Machine-learning estimates, not calculations

Pd (001) bonded to Ti-terminated CaTiO3 (010) (orthorhombic perovskite type) was studied in ML-r2SCAN+rVV10 (remark: this method failed a lab check: a work of adhesion's change between two substrates), where its work of separation equals 1.45 J/m^2.
Fm-3m Ir (111) on a Pm-3n Nb3Sn (110) substrate was studied in ML-r2SCAN+rVV10, where its work of separation equals 5.83 J/m^2.
R-3m Pt2Te3 (0001) on a Fm-3m CaF2 (111) substrate was studied in ML-r2SCAN+rVV10 (remark: this method failed a lab check: work of separation), where its work of separation equals 0.28 J/m^2.
Pnnm Pd2B (101) on a P63/mmc V2GaC (0001) substrate was studied in ML-r2SCAN+rVV10, where its work of separation equals 4.74 J/m^2.
Within ML-r2SCAN+rVV10, Nb(110) on MgSiN2(100) (β-NaFeO2 structure) (remark: this method failed its lab check) is found to have a work of separation of 2.63 J/m^2.
Within ML-r2SCAN+rVV10, P-3m1 Ge2As2Te5 (0001) on a F-43m ZnSe (111)B substrate is found to have a work of separation of 0.4 J/m^2.
Within ML-r2SCAN+rVV10, I4/mcm Mo5Ge3 (101) on a P63/mmc Ho (0001) substrate is found to have a work of separation of 3.54 J/m^2.
P-3m1 La2O2S (0001) on a P212121 BaSiO3 (001) substrate was studied in ML-r2SCAN+rVV10, where its work of separation equals 0.78 J/m^2.
Within ML-r2SCAN+rVV10, Pm-3m Ni3Si (110) on a P-3m1 PdTe2 (0001) substrate is found to have a work of separation of 2.64 J/m^2.
Fm-3m TiN(100) on Fm-3m InTe(110) was studied in ML-r2SCAN+rVV10, where its work of separation equals 0.98 J/m^2.
Cmcm VB (001) on a Pnma NiGe (011) substrate was studied in ML-r2SCAN+rVV10, where its work of separation equals 3.16 J/m^2.
R-3m Y2C (0001) on a Pnma MoO3 (100) substrate was studied in ML-r2SCAN+rVV10 (remark: this method failed a lab check: work of separation), where its work of separation equals 4.13 J/m^2.
Within ML-r2SCAN+rVV10, Im-3m Mo (110) on a P3221 CaIr2P2 (0001) substrate (remark: this method failed a lab check: work of separation) is found to have a work of separation of 3.58 J/m^2.
Within ML-r2SCAN+rVV10, P213 CoSi (110) on a P-3m1 TiSe2 (0001) substrate is found to have a work of separation of 0.67 J/m^2.
Immm Nb3B4 (001) on a P63/mmc LiO (0001) substrate was studied in ML-r2SCAN+rVV10 (remark: this method failed a lab check: work of separation), where its work of separation equals 6.42 J/m^2.
Pmmn RuB2 (110) on a Cmcm ScSi (010) substrate was studied in ML-r2SCAN+rVV10, where its work of separation equals 2.74 J/m^2.
Within ML-r2SCAN+rVV10, Fm-3m GeTe (111) on a C2/c Bi2Se3O10 (100) substrate is found to have a work of separation of 0.35 J/m^2.
Within ML-r2SCAN+rVV10, Pnma Cr3C2 (001) on a P6322 Ni3N (0001) substrate is found to have a work of separation of 4.71 J/m^2.
Pnma PtSi(100) on Pnma K2SO4(001) was studied in ML-r2SCAN+rVV10 (remark: this method failed a lab check: work of separation), where its work of separation equals 0.69 J/m^2.
C2/m NbTe2 (10-1) on a Pm-3m ScPt3 (100) substrate was studied in ML-r2SCAN+rVV10, where its work of separation equals 1.59 J/m^2.
Within ML-r2SCAN+rVV10, Pnma SrNbO3 (010) on a Pa-3 PtP2 (100) substrate (remark: this method failed a lab check: work of separation) is found to have a work of separation of 2.25 J/m^2.
Within ML-r2SCAN+rVV10, P4/nmm TaMoN (001) on an I4/mmm Sr4As2O (001) substrate (remark: this method failed a lab check: work of separation) is found to have a work of separation of 0.83 J/m^2.
Within ML-r2SCAN+rVV10, P42/n Zr3Si (110) on a P63/mcm Zr5Si3 (10-10) substrate is found to have a work of separation of 3.98 J/m^2.
Fd-3m TiW (110) [bcc (110)] on a F-43m Li2AgSb (100) substrate was studied in ML-r2SCAN+rVV10 (remark: this method failed a lab check: work of separation), where its work of separation equals 2.06 J/m^2.